Machine-learning estimates for possibly hypothetical materials (not first-principles results):

Crystal; Space group; Case; Theory; Remark; Result
Mn2RuO6; P4_2/mnm; -; ML-r2SCAN+U; -; E_f -1.7 eV/atom
Ra2Si3O8; C2/m; -; ML-DFT (r2SCAN); without LO-TO splitting; highest Γ-point phonon frequency 1019 cm-1
V2TeH; P-3m1; (01-13) surface; ML-DFT (r2SCAN); -; γ_surf 0.5 J/m^2
Ba3Zr6Nb8Si8; C2; -; ML-DFT (r2SCAN); -; electrical resistivity at 300 K 116 μΩ-cm